Learned estimates of DFT results for known or invented materials:

* cubic TaC (100) deposited on orthorhombic BaTiO3 (100): ML-r²SCAN+rVV10 interface dipole -0.7 eV
* Sr2B2PtCO9 (R-3, rhombohedral): ML-hybrid DFT (HSE06) high-frequency polarizability α_∞ 18 Å³ per formula unit
* C24H16Cl4Hg2N6 (P-1, triclinic): ML-r²SCAN+rVV10 shifted to the HSE06 gap refractive index n (λ = 589 nm) 2.0
* Sc2Mg2BaGa6 (P4/mmm): ML-DFT (r2SCAN) volumetric mass density 4.9 g/cm3
* TaK8P7O24 (R3, rhombohedral), K(Ta), under the most favorable growth conditions for the defect: ML-r²SCAN with HSE06 band edges (remark: further charges may be stable) defect formation energy ΔH_D,q (q = 0, E_F = E_V) 5.4 eV
* La3TlTe2 (C2/m): ML-DFT (r2SCAN) volumetric mass density 7.0 g/cm3
* Ga3AsTe6 (P-1, triclinic): ML-r²SCAN+rVV10 average volume per atom 32 Å3/atom
* Hf2ZrBiN (P4/mmm): ML-DFT (r2SCAN) N(E_F) 0.7 per eV per atom